# Estimates from a network trained on simulations for possibly hypothetical materials

With ML-DFT-r2SCAN, we obtain for NbZn7Rh2Au [P4mm] a bandgap calculated with spin–orbit coupling (SOC) of 0.00 eV.

Calculations on Mg2RuAl3 [R-3m] with ML-DFT-r2SCAN yield a CIELAB lightness of 79.4.

Calculations on IrPt3 [P4/mmm] with ML-DFT-r2SCAN yield a width of the hyperbolic region of 0.000 eV.

With ML-DFT-r2SCAN, we obtain for Ni3Pt2Sn2 [C2/m] a formation enthalpy with spin-orbit coupling of -0.20 eV per atom.

Calculations on Y4Cd3Au [P4/mmm] with ML-DFT-r2SCAN yield a minimum principal-axis bare plasma energy ħω_p,min of 3.56 eV.

With ML-r2SCAN+rVV10, we obtain for Rb4Ce3InTe8 [R-3m] a spin polarization at the Fermi level of 95 %.

Calculations on Zn2Si6Ni3B9 [P-3] with ML-DFT-PBEsol yield a ρ of 4.48 g/cm3.

With ML-HSE06 + SOC, we obtain for the In0.125Al0.5625Ga0.3125As/AlAs0.75Sb0.25 interface, (110) orientation, at the in-plane lattice constant of GaAs a predicted energy gap of the second layer of 1.29 eV.